Estimated by a model fitted to DFT

Calculations on the NiAl (110)/baddeleyite-type ZrO$_{2}$ ($\bar{1}$11) interface with ML-predicted r2SCAN+rVV10 (remark: this method failed a lab check: a work of adhesion's change between two substrates) yield a work of separation of 1.01 J/m².

Calculations on TmTl (110)/PdAs$_{2}$ (110) with ML-predicted r2SCAN+rVV10 yield a work of separation of 2.2 J/m².

With ML-predicted r2SCAN+rVV10, we obtain for the Pb (001)/IrO$_{2}$ (110) interface (remark: this method has passed no lab check, and failed one on pairs that react) a work of separation of 1.75 J/m².

With ML-predicted r2SCAN+rVV10, we obtain for NaTmS$_{2}$ (10$\bar{1}$4)/ZnSiAs$_{2}$ (110) a work of separation of 0.67 J/m².

With ML-predicted r2SCAN+rVV10, we obtain for AuBr (001)/PbS (111) a work of separation of 0.21 J/m².

Calculations on Ca$_{3}$Ti$_{2}$O$_{7}$ (110)/CdP$_{2}$ (100) with ML-predicted r2SCAN+rVV10 yield a work of separation of 0.83 J/m².

Calculations on Rb$_{3}$AuO (100)/BaMoO$_{4}$ (001) with ML-predicted r2SCAN+rVV10 yield a work of separation of 0.68 J/m².

Calculations on MoN (11$\bar{2}$0)/Co$_{3}$O$_{4}$ (111) with ML-predicted r2SCAN+rVV10 (remark: this method failed a lab check: work of separation) yield a work of separation of 3.5 J/m².

With ML-predicted r2SCAN+rVV10, we obtain for TmTl (111)/TbMg (100) a work of separation of 2.38 J/m².

Calculations on Nb(110) on WB(110) (α-MoB structure) with ML-predicted r2SCAN+rVV10 (remark: this method has passed no lab check, and failed one on pairs that react) yield a work of separation of 4.85 J/m².

With ML-predicted r2SCAN+rVV10, we obtain for PdSb$_{2}$ (100)/cubic ZnS (110) (remark: this method failed a lab check: work of separation) a work of separation of 0.46 J/m².

With ML-predicted r2SCAN+rVV10, we obtain for trigonal La$_{2}$O$_{3}$ (0001)/Ga$_{2}$Te$_{5}$ (100) a work of separation of 0.4 J/m².

Calculations on the Pt (111)/MoB$_{2}$ (10$\bar{1}$4) interface with ML-predicted r2SCAN+rVV10 (remark: this method has passed no lab check, and failed one on pairs that react) yield a work of separation of 4.01 J/m².

With ML-predicted r2SCAN+rVV10, we obtain for CuAu (001)/BiNbO$_{4}$ (010) (remark: this method failed a lab check: work of separation) a work of separation of 1.23 J/m².

Calculations on Fm-3m TbN(100) on P63mc CdBr2(0001) with ML-predicted r2SCAN+rVV10 yield a work of separation of 0.42 J/m².

With ML-predicted r2SCAN+rVV10, we obtain for β-W (100)/InGaAs$_{2}$ (100) [zincblende (110)] (remark: this method failed a lab check: work of separation) a work of separation of 2.89 J/m².

With ML-predicted r2SCAN+rVV10, we obtain for P42/mnm TiO2(101) on P42/m La2Pd2O5(100) a work of separation of 1.56 J/m².

Calculations on I4/mmm Ca4Sb2O(001) on Fm-3m LiCl(100) with ML-predicted r2SCAN+rVV10 yield a work of separation of 0.31 J/m².

With ML-predicted r2SCAN+rVV10, we obtain for Pa-3 PdSb2(111) on I4/mmm OsAl2(101) (remark: this method failed a lab check: work of separation) a work of separation of 2.83 J/m².

With ML-predicted r2SCAN+rVV10, we obtain for Ba(110) on Pd2Si(11−21) (Fe2P structure) (remark: this method has passed no lab check, and failed one on pairs that react) a work of separation of 2.06 J/m².

Calculations on P6/mmm AlB2(10-11) on P63/mmc AuSn(10-10) with ML-predicted r2SCAN+rVV10 yield a work of separation of 1.34 J/m².

Calculations on Cr(110) on Bi2O3(010) (bismite structure) with ML-predicted r2SCAN+rVV10 (remark: this method failed a lab check: a work of adhesion's change between two substrates) yield a work of separation of 1.65 J/m².

With ML-predicted r2SCAN+rVV10, we obtain for AgCuS (100)/Sr$_{2}$NI (0001) a work of separation of 0.45 J/m².

Calculations on Pd$_{5}$B$_{2}$ (201)/CuBS$_{2}$ (103) with ML-predicted r2SCAN+rVV10 (remark: this method failed a lab check: work of separation) yield a work of separation of 1.9 J/m².

With ML-predicted r2SCAN+rVV10, we obtain for NaScO$_{2}$ (10$\bar{1}$4)/AlO$_{2}$H (100) a work of separation of 0.65 J/m².

Calculations on YbIn (111)/IrO$_{2}$ (110) with ML-predicted r2SCAN+rVV10 yield a work of separation of 3.32 J/m².

With ML-predicted r2SCAN+rVV10, we obtain for YSi (001)/Mo$_{2}$N (001) a work of separation of 2.46 J/m².

With ML-predicted r2SCAN+rVV10, we obtain for GaF$_{3}$ (0001)/SrCaGe (001) a work of separation of 2.72 J/m².

With ML-predicted r2SCAN+rVV10, we obtain for Nb$_{3}$B$_{2}$ (100)/HfN (100) a work of separation of 3.73 J/m².

With ML-predicted r2SCAN+rVV10, we obtain for Nb$_{2}$GaC (0001)/WB$_{2}$ (0001) a work of separation of 6.45 J/m².

Calculations on Fm-3m NiSi2(111) on Fm-3m CeO2(111) with ML-predicted r2SCAN+rVV10 (remark: this method failed a lab check: work of separation) yield a work of separation of 2.73 J/m².

With ML-predicted r2SCAN+rVV10, we obtain for the Pb (111)/B-terminated NbB$_{2}$ (0001) interface (remark: this method has passed no lab check, and failed one on pairs that react) a work of separation of 1.66 J/m².